Learned estimates of DFT results:

With ML-r²SCAN, we obtain for SrSiRuO5 (space group #2) a single-crystal elastic constant C44 of 62 GPa.

Calculations on Zn2Ga6Te8Se2S (space group Imm2) with ML-r2SCAN+rVV10 and r2SCAN yield a single-crystal elastic constant C44 of 27 GPa.

Calculations on MgAu2In (space group Fm-3m) with ML-r²SCAN yield a single-crystal elastic constant C44 of 37 GPa.

With ML-r²SCAN, we obtain for Ta16NbV3Ge12 (space group #47) a single-crystal elastic constant C44 of 96 GPa.

With ML-r²SCAN, we obtain for Nb3TaSn2 (space group P-3m1) a single-crystal elastic constant C44 of 60 GPa.

Calculations on La8NiCu2 (space group #12) with ML-r²SCAN yield a single-crystal elastic constant C44 of 16 GPa.

With ML-r²SCAN, we obtain for Ni2In2Sn (space group #164) a single-crystal elastic constant C44 of 53 GPa.

With ML-r2SCAN+rVV10, we obtain for C10H9ClO2 (space group P-1) a single-crystal elastic constant C44 of 7 GPa.

With ML-r²SCAN, we obtain for Hf3Zr3P8 (space group #12) a single-crystal elastic constant C44 of 83 GPa.

With ML-r2SCAN+rVV10, we obtain for V6H11FO (space group #15) a single-crystal elastic constant C44 of 47 GPa.

Calculations on La11P4O26 (space group #2) with ML-r2SCAN+U yield a single-crystal elastic constant C44 of 45 GPa.

With ML-r²SCAN, we obtain for Sr6AsH3Pd3N2 (space group #123) a single-crystal elastic constant C44 of 28 GPa.

Calculations on Mn3Cu5 (space group #65) with ML-r²SCAN yield a single-crystal elastic constant C44 of 93 GPa.

Calculations on LiPd(IO3)3 (space group P-1) with ML-r²SCAN yield a single-crystal elastic constant C44 of 24 GPa.

Calculations on KPuO2(CO3) (space group P63/mmc) with ML-r²SCAN yield a single-crystal elastic constant C44 of 15 GPa.

Calculations on C4H4ClCuO2S (space group #2) with ML-r2SCAN+rVV10 yield a single-crystal elastic constant C44 of 11 GPa.

With ML-r²SCAN, we obtain for LaRu2Ga2 (space group #139) a single-crystal elastic constant C44 of 32 GPa.

With ML-r²SCAN, we obtain for CoCd5S6 (space group #12) a single-crystal elastic constant C44 of 40 GPa.

Calculations on La6Cd23C (space group #225) with ML-r²SCAN yield a single-crystal elastic constant C44 of 30 GPa.

With ML-r²SCAN, we obtain for ZnGe6 (space group #63) a single-crystal elastic constant C44 of 44 GPa.

With ML-r2SCAN+rVV10, we obtain for CsBa3Na2Sb3 (space group I4/mmm) a single-crystal elastic constant C44 of 13 GPa.

With ML-r²SCAN, we obtain for CaBe2 (space group #194) a single-crystal elastic constant C44 of 47 GPa.

With ML-r²SCAN, we obtain for NaZn(CO3)(OIn) (space group #2) a single-crystal elastic constant C44 of 18 GPa.

Calculations on Nb4GaS5 (space group #12) with ML-r²SCAN yield a single-crystal elastic constant C44 of 54 GPa.

Calculations on Au8CoCu2 (space group #12) with ML-r²SCAN yield a single-crystal elastic constant C44 of 40 GPa.

Calculations on Ca4Ti6V6Te23 (space group #69) with ML-r²SCAN yield a single-crystal elastic constant C44 of 24 GPa.

With ML-r²SCAN, we obtain for cesium hexafluorogermanate (space group #225) a single-crystal elastic constant C44 of 6 GPa.

With ML-r2SCAN+rVV10, we obtain for GdHIBr (space group #186) a single-crystal elastic constant C44 of 13 GPa.

With ML-r²SCAN, we obtain for Y9Ni8B3 (space group #8) a single-crystal elastic constant C44 of 31 GPa.

Calculations on BePtSn2 (space group #148) with ML-r²SCAN yield a single-crystal elastic constant C44 of 39 GPa.

Calculations on Sr3Ca2Nb2Ge15Rh3 (space group #107) with ML-r²SCAN yield a single-crystal elastic constant C44 of 42 GPa.

Calculations on MnFeLu4S8 (space group P21/c) with ML-r2SCAN+U and HSE06 yield a single-crystal elastic constant C44 of 41 GPa.